{"formula": "Cd3 Te4(1 1 0)", "sg": "I-43d, #220", "xc": "ML-DFT-r2SCAN", "surface formation energy [J/m²]": 0.2}
{"formula": "2L-Nb2Se6I", "xc": "ML-r2SCAN+rVV10", "remark": "this method failed a lab check", "work of adhesion (Wad) [J/m²]": 0.29}
{"formula": "TiTa3S6", "sg": "Pmma", "case": "Ta and S on each other's sites, charge: 0", "xc": "ML-DFT-r2SCAN", "ΔE for site exchange of a nearby atom pair [eV]": 7.4}
{"formula": "YU3Zn2Si4", "sg": "Pmmm", "xc": "ML-DFT-r2SCAN", "bulk modulus B [GPa]": 90}
{"formula": "SrPa2S6", "sg": "P-31m", "case": "(10-10) surface, from the bulk band edges", "xc": "ML-DFT-HSE06", "ionization potential (IP) [eV]": 6.6}
{"formula": "amorphous Se48Al27La25 oxynitride with 37% N", "xc": "ML-DFT-r2SCAN", "remark": "a learned potential made the glass", "predicted band gap including tail states [eV]": 2.5}
{"formula": "Cl8 Li3 Na3 Sr1", "sg": "R-3m, #166", "xc": "ML-DFT-HSE06", "predicted energy gap [eV]": 6.8}
{"formula": "Ag2 Cd1 Ge1 Se3 Te1", "sg": "Cm, #8", "case": "N replacing Te (NTe)", "xc": "ML-DFT-HSE06", "remark": "further charges may be stable", "ε(0/1−) − Ev [eV]": 0.1}
{"formula": "Ni2B contact on β-Ga2O3(-201)", "xc": "ML-r2SCAN with HSE06 band edges", "remark": "this method failed a lab check", "φBn [eV]": 0.1}
{"formula": "1L-PtSe2/PtTe interface", "xc": "ML-r2SCAN+rVV10 with HSE06 band edges", "remark": "this method failed a lab check", "φBn [eV]": 0.8}
{"formula": "Co3Cu on amorphous ZrO2", "xc": "ML-DFT-r2SCAN", "remark": "a learned potential made the glass; this method failed a lab check", "eWF [eV]": 4.3}
{"formula": "Ag1 Ba1 Er1 S3", "sg": "C2/m, #12", "xc": "ML-DFT-r2SCAN", "electron band mass [mₑ]": 0.4}
{"formula": "TiAl(101) coating on rutile-structured SnO2(100)", "xc": "ML-r2SCAN+rVV10 with HSE06 band edges", "φBn [eV]": -0.6}
{"formula": "indium phosphide (InP)", "sg": "F-43m, #216", "case": "Mg replacing In (MgIn)", "xc": "ML-DFT-HSE06", "remark": "further charges may be stable", "ε(1+/0) − Ev [eV]": 0.0}
{"formula": "LaScO3/Ba0.5Sr0.5HfO3 interface, strained to SrHf0.5Sn0.5O3 (001)", "xc": "an ML model of a dielectric-dependent hybrid + SOC", "remark": "this method failed a lab check", "hole barrier from LaScO3 into Ba0.5Sr0.5HfO3 [eV]": 0.5}
{"formula": "Gd1 O6 Sn1 Sr2", "sg": "P21/c, #14", "xc": "ML-DFT-r2SCAN", "plasma energy [eV]": 1.0}
{"formula": "As3 F1 O12 Sn5", "sg": "P63/m, #176", "xc": "ML-DFT-HSE06", "predicted energy gap [eV]": 3.8}
{"formula": "Br2 Ge1 Sb2", "sg": "P-3m1, #164", "xc": "ML-r2SCAN+rVV10", "hole eff. mass [mₑ]": 0.5}
{"formula": "Pmc21 ScAlN2(110) [wurtzite (10-10)] on P6/mmm SrPd5(0001)", "xc": "ML-r2SCAN+rVV10", "remark": "this method failed a lab check", "ideal work of separation (W_sep) [J/m²]": 2.4}
{"formula": "Al2O3 with a crystalline WZrC2 metal gate, with 7 O/nm² at the interface", "xc": "ML-DFT-r2SCAN", "remark": "a learned potential made the glass", "W_sep (unrelaxed) [J/m²]": 1.7}
{"formula": "Fe2 Ge2 Na1(1 0 3)", "sg": "I4/mmm, #139", "xc": "ML-DFT-r2SCAN", "work function Φ [eV]": 4.0}
{"formula": "a-SiO2/a-HfO2 (oxide layer: 75% Dy + 25% B)", "xc": "ML-DFT-r2SCAN", "remark": "a learned potential made the glass; this method failed a lab check; the HfO2 is largely crystalline", "Vt shift [V]": -0.31}
{"formula": "Si2Y2O7/1L-WS2", "xc": "ML-r2SCAN with hybrid band edges", "remark": "a learned potential made the glass; this method failed a lab check", "conduction band discontinuity (Si2Y2O7 relative to WS2) [eV]": 2.6}
{"formula": "amorphous Ga0.51Ta0.49O1.99", "xc": "ML-r2SCAN+rVV10", "remark": "a learned potential made the glass", "density (d) [g/cc]": 6.5}